Estimates for ideal, clean interfaces

Calculations on the Mo(111)/LaMg₃(100) interface with ML-r2SCAN+rVV10 yield a work of separation of 2.93 J/m².

Calculations on P21 Te2O5(001) on R-3m NaInSe2(11-20) with ML-r2SCAN+rVV10 yield a work of separation of 0.72 J/m².

With ML-r2SCAN+rVV10, we obtain for the Ni₂In₃(0001)/YOF(01-12) interface (remark: this method failed a lab check: work of separation) a work of separation of 0.64 J/m².

Calculations on the Nb₂C(100)/VB(010) interface with ML-r2SCAN+rVV10 yield a work of separation of 4.88 J/m².

With ML-r2SCAN+rVV10, we obtain for the PdCoO₂(01-12)/Ga₂Te₅(100) interface (remark: this method failed a lab check: work of separation) a work of separation of 0.6 J/m².

With ML-r2SCAN+rVV10, we obtain for the ScAlN₂(010) [wurtzite (10-10)]/PbS(110) interface a work of separation of 1.34 J/m².

With ML-r2SCAN+rVV10, we obtain for the TiRu(110)/Y₂O₃(110) interface (remark: this method failed a lab check: work of separation) a work of separation of 1.81 J/m².

Calculations on R3m NiS(11-20) on P4mm BaTiO3(100) with ML-r2SCAN+rVV10 (remark: this method failed a lab check: work of separation) yield a work of separation of 0.81 J/m².

Calculations on the In₂S₃(001)/Cu₂WS₄(001) interface with ML-r2SCAN+rVV10 yield a work of separation of 0.34 J/m².

Calculations on the BaAg₅(10-10)/CdAs₂(110) interface with ML-r2SCAN+rVV10 (remark: this method failed a lab check: work of separation) yield a work of separation of 1.42 J/m².

With ML-r2SCAN+rVV10, we obtain for the VN(100)/Pd₃Sn(100) interface a work of separation of 2.44 J/m².

Calculations on Pnma Sr2Sn(001) on R3m KBrO3(11-20) with ML-r2SCAN+rVV10 yield a work of separation of 1.87 J/m².